Estimates, from a fitted model

# ML-estimated a-axis lattice constant [Å]; ML-estimated incompressibility [GPa]; ML-estimated volume per atom [Å³]
NiTbSbO (P4/nmm): 3.973 90 17.40
SnAl₅Sr₅ (P6̄m2): 6.134 36 29.8
TiNaMnF₆ (P321): 6.97 55 13.13
W₂Pr₂O₇ (Fd3̄m): 9.58 170 13.02
AuBi₄Br₄ (P6₃): 9.83 24 33.1
Mg₁.₉₈Li₀.₀₂Ge₀.₈₄Sn₀.₁₆ (Fm3̄m): 6.74 52 22.3
GaCo2C (P63/mmc): 3.271 200 10.36
Co₂CaCl₂ (P4/nmm): 4.039 41 19.46